Estimates from a network trained on simulations for materials that may not exist.

ML-DFT-r2SCAN run on K3BS3O12 [Ibca] finished: density-of-states mass of conduction electrons = 0.6 m0
ML-r2SCAN+U run on Nd2Ru2SiO9 [C2/m] finished: density-of-states mass of conduction electrons = 4 m0